monolayer phosphorene on a Pd(111) electrode / ML-r²SCAN+rVV10 with HSE06 band edges (remark: this method failed a lab check) / n-SBH: 0.5 eV
Ca$_2$Al$_4$Zn$_2$Pd (P$\bar{3}$m1, #164) / ML-r2SCAN meta-GGA / E$_{form}$: -0.4 eV per atom
KLiRhF$_6$ (P312, #149) / ML-HSE06 hybrid DFT / estimated band gap E$_g$: 2.3 eV
HfNi (Pmma, #51), (100) slab / ML-r2SCAN meta-GGA / E$_{surf}$: 2.0 J m⁻²
CrB$_4$(001)/KAlF$_4$(102) stack / ML-r²SCAN+rVV10 with HSE06 band edges (remark: this method failed a lab check) / n-SBH: 3.1 eV
ScPt$_2$Ga (Cmcm, #63), neutral vacancy on the Ga sublattice (V$_{\mathrm{Ga}}$), in the gallium-rich limit / ML-r2SCAN meta-GGA / E$_f$: 2.3 eV
NaAgIn$_2$O$_4$ (P6$_3$/mmc, #194) / ML-r²SCAN+rVV10 / E$_{form}$: -1.6 eV per atom
Hf$_2$FeCoSb$_2$ (P$\bar{4}$m2, #115), (001) slab / ML-r²SCAN+rVV10 / E$_{surf}$: 2.0 J m⁻²